Surrogate-model predictions

crystal  space group  system  theory  result
HfO2  Pca21  F_O substitutional defect and In occupying one Hf site on neighbouring sites  ML-estimated HSE06  binding energy (positive if they attract) (F_O(-1) + In_Hf(-1) → F_O–In_Hf(-2)) 0.71 eV
c-Si  -  nearest-neighbor pair of an extra, interstitial fluorine atom and an extra, interstitial copper atom  estimated HSE06  E_B (neutral) 1.43 eV
alpha-Al2O3  R-3c  vacant O site paired with an extra, interstitial Fe atom  ML-predicted HSE06  binding energy (positive if they attract) (Fermi level at mid-gap) 1.6 eV
Hf0.5Zr0.5O2 in hafnia's polar orthorhombic form, with Hf and Zr in alternate (001) planes  -  Fe on Hf's site next to Ti on Hf's site  ML-estimated HSE06  association energy for Fe_Hf(0) + Ti_Hf(0) → Fe_Hf–Ti_Hf(0) 0.16 eV
h-BN  P63/mmc  first-neighbour pair formed by the Mg-on-B substitution and the V_B defect  ML-predicted HSE06  binding energy (positive if they attract) (Mg_B(-1) + v_B(-2) → Mg_B–v_B(-3)) 0.4 eV
wurtzite ZnO  -  complex of calcium in place of one zinc atom and a F_O substitution  surrogate HSE06  binding energy (positive if they attract) (Fermi level at the valence band's top) 0.21 eV
diamond-cubic Ge  Fd-3m  I on Ge's site next to Zn on Ge's site  ML-estimated HSE06  binding energy (positive if they attract) (Fermi level at the conduction band's bottom) 1.37 eV
beta-Si3N4  P63/m  Sc substituting for Si and a single Y atom replacing Si side by side  ML-estimated HSE06  binding energy (positive if they attract) (Sc_Si(0) + Y_Si(+1) → Sc_Si–Y_Si(+1)) 0.56 eV